Neural-network predictions (not first-principles results).

| Formula | Space group | Theory | Remark | κ_ph,min [W m-1 K-1] |
|---|---|---|---|---|
| Al4Sc5La | P4/mmm, #123 | ML-r2SCAN | probably metallic, and in good metals electrons carry most of the heat | 0.88 |
| PdSbPo | Pnma, #62 | ML-r2SCAN+rVV10 | probably metallic, and in good metals electrons carry most of the heat | 0.423 |
| TiNa3Te4 | P-43m, #215 | ML-r2SCAN+rVV10 | - | 0.226 |
| ZrV6P2Ru2W5 | P6_3mc, #186 | ML-r2SCAN | probably metallic, and in good metals electrons carry most of the heat | 1.16 |
| O6H4Br2 | P2_1/c, #14 | ML-r2SCAN+rVV10 | - | 0.85 |
| PdNiCuMg5 | I4/mmm, #139 | ML-r2SCAN | probably metallic, and in good metals electrons carry most of the heat | 0.87 |
| HgTeS3 | Cc, #9 | ML-r2SCAN+rVV10 | - | 0.353 |
| Nb5N2 | C222_1, #20 | ML-r2SCAN | probably metallic, and in good metals electrons carry most of the heat | 1.29 |
| IrTi6O2 | P-62m, #189 | ML-r2SCAN | probably metallic, and in good metals electrons carry most of the heat | 1.36 |
| Ta3CaSr2Ba2O12 | I-4m2, #119 | ML-r2SCAN | probably metallic, and in good metals electrons carry most of the heat | 1.22 |
| ZnAuAg4 | Cmmm, #65 | ML-r2SCAN | probably metallic, and in good metals electrons carry most of the heat | 0.562 |
| europous fluoride | P6_3/mmc, #194 | ML-r2SCAN | - | 0.753 |
| Rh6Ru4Co5Ga5 | R3m, #160 | ML-r2SCAN | probably metallic, and in good metals electrons carry most of the heat | 1.18 |
| Ga4AgLaY2 | Amm2, #38 | ML-r2SCAN | probably metallic, and in good metals electrons carry most of the heat | 0.689 |
| YHfAs2S2 | Imm2, #44 | ML-r2SCAN | probably metallic, and in good metals electrons carry most of the heat | 0.807 |
| Ti2FeZnO6 | C2/c, #15 | ML-r2SCAN+U | - | 1.38 |
| Zn2IrLa3Ge3 | P-62m, #189 | ML-r2SCAN | probably metallic, and in good metals electrons carry most of the heat | 0.589 |
| Ta2NbS6 | C2/m | ML-r2SCAN | probably metallic, and in good metals electrons carry most of the heat | 0.578 |
| Bi4W5 | I4/m, #87 | ML-r2SCAN | probably metallic, and in good metals electrons carry most of the heat | 0.399 |
| Ba3Ca12Y2Te17S | Cc | ML-r2SCAN+rVV10 | - | 0.446 |
| C12H16I3KMnO15 | P1, #1 | ML-r2SCAN+U+rVV10 | - | 0.751 |
| La2Pd6H | Fm-3m | ML-r2SCAN | probably metallic, and in good metals electrons carry most of the heat | 0.626 |
| YSbSe3 | P2_1/m, #11 | ML-r2SCAN+rVV10 | - | 0.404 |
| Co2Sn5 | R-3m, #166 | ML-r2SCAN | probably metallic, and in good metals electrons carry most of the heat | 0.605 |